These calculated values have been blurred a little, so none is exact

- wurtzite GaN, nearest-neighbour pair of the Al_Ga substitutional defect and the Sc-on-Ga substitution: approximate HSE06 binding energy (positive if they attract) (Al_Ga(0) + Sc_Ga(0) → Al_Ga–Sc_Ga(0)) -0.29 eV
- α-Al2O3, Hf on Al's site next to Zr on Al's site: approximate HSE06 transition level for -1/-2 relative to the VBM 7.87 eV
- wurtzite AlN, substitutional Mg on the Al site and the Mg_Al substitutional defect side by side: approximate HSE06 complex binding energy for total charge -1 0.92 eV
- Si2N2O (space group Cmc21), C_N substitutional defect adjacent to one N atom in place of a host O atom: approximate HSE06 energy gain upon C_N(-1) + N_O(-1) → C_N–N_O(-2) -0.87 eV
- GaAs, Ru_i in the 0 charge state, zinc-blende, unpaired electrons: 2: approximate r2SCAN (remark: The search reached its limit of time before it had tried every likely hop, so a lower path is likelier than usual) long-range migration barrier (in all three dimensions) 0.51 eV
- ZnSe, Ge_i carrying total charge +2, zinc-blende: approximate HSE06 migration barrier (in all three dimensions) 0.97 eV
- diamond-cubic Ge (space group Fd-3m), S in place of one Ge atom next to a H atom at an interstitial site: approximate HSE06 binding energy (positive if they attract) (S_Ge(0) + H_i(+1) → S_Ge–H_i(+1)) 1.78 eV
- wurtzite BeO, Li substituting for Be: approximate HSE06 transition level above valence band (+1/0) 0.04 eV
- periclase (MgO), nearest-neighbour configuration of a vacancy left by a missing Mg atom and a single Sc atom replacing Mg: approximate HSE06 neutral complex dissociation energy 6.15 eV
- diamond cubic Si (space group Fd-3m), nearest-neighbour configuration of Te at a site normally held by Si and a single As atom replacing Si: approximate HSE06 charge-conserving binding energy for As_Si(+1) + Te_Si(0) → As_Si–Te_Si(+1) 0.58 eV
- 4H-SiC, nearest-neighbour pair of one C atom in place of a host Si atom and B occupying one Si site: approximate HSE06 (0/-1) level measured from the valence band maximum 0.91 eV
- alpha-quartz SiO2 (space group P3221), As-on-Si substitution and a single O interstitial on neighbouring sites: approximate HSE06 (remark: the host may rearrange around As_Si–O_i(-3); As_Si–O_i(-3) may not be converged) ε(-1/-3) above the valence band maximum 7.08 eV
- HfZrO4 (space group Pc), Si atom occupying a Hf site beside La replacing a Hf atom, an ordered alloy: approximate HSE06 (remark: the host may rearrange around La_Hf–Si_Hf(+2); the host may rearrange around La_Hf(+1)) binding energy (attraction positive) for La_Hf(+1) + Si_Hf(+1) → La_Hf–Si_Hf(+2) 0.92 eV
- zinc-blende CdTe (space group F-43m), As_Te-H_i pair: approximate HSE06 binding energy (positive if they attract) (As_Te(-1) + H_i(+1) → As_Te–H_i(0)) 0.97 eV
- ZrSiO4, diffusing Fe interstitials [+3], zircon-type, unpaired electrons: 5: approximate r2SCAN long-range migration barrier (along [0 0 1]) 0.68 eV
- C-type Y2O3, complex of one Ge atom in place of a host Y atom and F on the O sublattice at nearest-neighbour separation: approximate HSE06 +2/0 level relative to the VBM 3.29 eV
- cubic diamond (C), Si replacing a C atom beside S substituting for C: approximate HSE06 binding energy evaluated at mid-gap -0.31 eV
- monoclinic HfO2, single Lu atom replacing Hf next to one S atom in place of a host O atom: approximate HSE06 (remark: Lu_Hf–S_O(+7) may not be converged; the host may rearrange around Lu_Hf–S_O(+5); Lu_Hf–S_O(+5) may not be converged; a level of Lu_Hf–S_O may be missing) ε(+7/+5) above the valence band maximum 1.23 eV
- β-Ga2O3, Zr substituting for Ga directly beside the Fe-on-Ga substitution: approximate HSE06 binding energy evaluated at the host's own trapped hole's level -0.05 eV
- tungstenite (WS2) (space group P63/mmc), Re occupying one W site immediately neighbouring the N-on-S substitution: approximate HSE06 (remark: the donor level of Re_W is probably too deep) energy gain upon N_S(-1) + Re_W(+1) → N_S–Re_W(0) 0.6 eV
- zinc-blende BAs, Be on B's site next to a vacancy of As: approximate HSE06 (remark: Be_B–v_As can rearrange into a lower defect; v_As(0) can rearrange into a lower defect) binding energy (positive if they attract) (between neutral defects) 2.46 eV
- GeO2 (space group P42/mnm), mobile interstitial Mo in the +2 charge state, rutile, unpaired electrons: 2: approximate HSE06 diffusion barrier (along [0 0 1]) 1.8 eV
- monoclinic ZrO2, -5 state of vacancy-mediated Y_Zr (V_Zr partner): approximate HSE06 (remark: The guest and the vacancy have formal charges of one sign, so they may repel, and be kept together only by the definition) migration barrier (along [0 0 1]) 2.12 eV
- wurtzite ZnO (space group P63mc), single Zn vacancy paired with a vacant Zn site at nearest-neighbour distance: approximate HSE06 (remark: the host may rearrange around v_Zn–v_Zn(0); the host may rearrange around v_Zn–v_Zn(-1)) transition level above valence band (0/-1) 0.57 eV